# Output of a DFT surrogate for materials that may not exist (not first-principles results)

[ML-r²SCAN] In3RhLa [I4mm]: predicted band gap = 0.0 eV
[ML-r2SCAN+rVV10] Ir2TaTe2 [Pbam]: predicted band gap = 0.0 eV
[ML-r2SCAN+rVV10] C18H20N2O14S2 [P-1]: predicted band gap = 2.8 eV
[ML-r²SCAN] InAuCuPd [F-43m]: predicted band gap = 0.0 eV
[ML-r²SCAN] Sn4Co27Sc5La24 [Fmm2]: predicted band gap = 0.0 eV
[ML-r²SCAN] AuAgSc2 [Fm-3m]: predicted band gap = 0.0 eV
[ML-r2SCAN+rVV10] Sn4CdTe5 [Immm]: predicted band gap = 0.0 eV
[ML-r²SCAN] HfTaPd [I4/mmm]: predicted band gap = 0.0 eV